Machine-learning estimates for real and hypothetical materials (not first-principles results):

Within ML-r²SCAN+rVV10, a-(B$_{2}$O$_{3}$)$_{0.413}$(TeO$_{2}$)$_{0.275}$(WO$_{3}$)$_{0.275}$(Nb$_{2}$O$_{5}$)$_{0.036}$ (remark: a learned potential made the glass) is found to have a dens. of 4.01 g cm⁻³.

Within ML-r²SCAN on a learned potential's paths, C migration by the vacancy mechanism in Y5C2Te3 (space group P63/mmc) (path: the easiest) is found to have a migration energy of 2.63 eV.

Within ML-DFT (r2SCAN), the neutral Pd vacancy in palladium zinc silicide (Pd$_{2}$ZnSi) (space group Cmcm, orthorhombic) (Pd-rich growth conditions) is found to have an E$_{f}$ of 1.76 eV.

Within ML-r²SCAN+rVV10 with HSE06 band edges, hexagonal MoS$_{2}$(0001) with a rhombohedral LaAlO$_{3}$(11$\bar{2}$0) overlayer, lattice match 2 is found to have a valence band offset of LaAlO$_{3}$ with respect to MoS$_{2}$ of -1.89 eV.

ordered Bi$_{2}$Te$_{2.625}$Se$_{0.375}$ (space group P2$_{1}$/c, monoclinic) was studied in ML-hybrid DFT (HSE06), where its high-frequency dielectric constant equals 20.6.

the c-BN(001)/Ni$_{2}$In$_{3}$ interface was studied in ML-r²SCAN with HSE06 band edges (remark: this method failed a lab check), where its Schottky barrier height for electrons equals 3.18 eV.

The (021) surface plane of Ba$_{3}$Ge$_{2}$Si (space group Cmcm, orthorhombic) was studied in ML-RPBE, where its E$_{ad}$ of N using RPBE equals -0.29 eV.

Within ML-r²SCAN+rVV10, a-As$_{6}$B$_{8}$Te$_{66}$S$_{20}$ (at.%) (remark: a learned potential made the glass) is found to have a formation energy relative to the pure elements of -0.01 eV atom⁻¹.

Within an ML model of a dielectric-dependent hybrid with spin–orbit coupling, La$_{0.5}$Bi$_{0.5}$LuO$_{3}$/BaSnO$_{3}$ on Ba$_{0.5}$Pb$_{0.5}$ZrO$_{3}$(001) (remark: this method failed a lab check) is found to have a conduction band offset of BaSnO$_{3}$ with respect to La$_{0.5}$Bi$_{0.5}$LuO$_{3}$ of -2.46 eV.

Within ML-r²SCAN+rVV10, Bi(0001) on top of LiGaO$_{2}$(010) (remark: this method failed a lab check) is found to have a separation work of 0.40 J/m².

Within ML-DFT (r2SCAN), AgNbO$_{6}$PbZr (space group R3, rhombohedral) is found to have a formation energy from the elements of -2.41 eV atom⁻¹.

Within ML-r²SCAN+rVV10, the (101) surface of LaMg2PN4 (space group I-42m) is found to have a surface formation energy of 1.90 J/m².

Within ML-r²SCAN with HSE06 band edges, interstitial H in IrSbTe (space group P2$_{1}$3, cubic) (remark: further charges may be stable) is found to have a trap level E$_{t}$ − E$_{v}$ (+/0) of 1.22 eV.

Within ML-HSE06 with spin–orbit coupling, AlP$_{0.625}$Sb$_{0.375}$/Zn$_{0.375}$Mg$_{0.625}$Se$_{0.375}$Te$_{0.625}$ on ZnTe(001) (remark: this method failed a lab check) is found to have a valence band offset of AlP$_{0.625}$Sb$_{0.375}$ with respect to Zn$_{0.375}$Mg$_{0.625}$Se$_{0.375}$Te$_{0.625}$ of 0.76 eV.

Within ML-DFT (r2SCAN), the (110) surface of Ti2VZn (space group Fm-3m) is found to have a surface formation energy of 1.97 J/m².

Within ML-RPBE, the (012) surface plane of cobalt zinc germanide (Co$_{3}$ZnGe$_{4}$) (space group P2$_{1}$/m, monoclinic) is found to have an E$_{ad}$ of H using RPBE of -0.19 eV.